Estimated by a model fitted to DFT

crystal & functional & remark & work of separation [J/m2] \\
\hline
hexagonal WN(0001) deposited on hexagonal MoN(11-20) & ML-predicted r2SCAN+rVV10 & - & 5 \\
MAX-phase Ti₂GaN(0001) deposited on monoclinic ZrS₃(001) & ML-predicted r2SCAN+rVV10 & this method failed a lab check: work of separation & 4 \\
cubic RuAl(100) deposited on orthorhombic ScAlN₂(100) [wurtzite (11-20)] & ML-predicted r2SCAN+rVV10 & this method failed a lab check: work of separation & 3.1 \\
cubic ScF₃(110) deposited on orthorhombic Ca₃AsN(100) & ML-predicted r2SCAN+rVV10 & - & 0.7 \\
V(110)/TiSi₂(001) (C54 structure) & ML-predicted r2SCAN+rVV10 & this method has passed no lab check, and failed one on pairs that react & 4.9 \\
orthorhombic NdGaO₃(110) deposited on hexagonal WS₂(0001) & ML-predicted r2SCAN+rVV10 & - & 0.4 \\
hcp Er(10-11) deposited on rhombohedral BaTiF₆(11-20) & ML-predicted r2SCAN+rVV10 & this method failed a lab check: work of separation & 2.5 \\
rock-salt HoS(100) deposited on orthorhombic Rb₂S₃(110) & ML-predicted r2SCAN+rVV10 & this method failed a lab check: work of separation & 0.6 \\
cubic V₃Si(100) deposited on orthorhombic Ca₂Si(100) & ML-predicted r2SCAN+rVV10 & this method failed a lab check: work of separation & 1.9 \\
Fm-3m Al(110) on C2/m SrBi2O4(100) & ML-predicted r2SCAN+rVV10 & this method failed a lab check: work of separation & 0.6 \\
PbFCl-type NdOCl(001) deposited on orthorhombic SrHfO₃(001) & ML-predicted r2SCAN+rVV10 & - & 0.8 \\
Fm-3m NbN(100) on R-3m Ca2PI(10-14) & ML-predicted r2SCAN+rVV10 & this method failed a lab check: work of separation & 0.7 \\